Estimates for ideal, clean interfaces

F-43m YPtSb(100) on Pnma YF3(010) / estimated r²SCAN+rVV10 / interfacial work of separation: 0.59 J/m²
P63/mmc TiSe(10-10) on Fm-3m Ac(111) / estimated r²SCAN+rVV10 / interfacial work of separation: 1.62 J/m²
tetragonal zinc tin arsenide (110) with a tetragonal AgLaOS(001) overlayer / estimated r²SCAN+rVV10 / interfacial work of separation: 1.14 J/m²
silver(001) coating on strontium orthotitanate (001) / estimated r²SCAN+rVV10 (remark: this method failed a lab check: a work of adhesion's change between two substrates) / interfacial work of separation: 0.7 J/m²